Surrogate-model predictions

Q: What does ML-DFT-HSE06 give for the Li_i-Li_Hf complex in monoclinic HfO2 (No. 14) (remark: shallow levels aren't counted)?
A: The (+1/0) charge transition level above the VBM is 0.76 eV.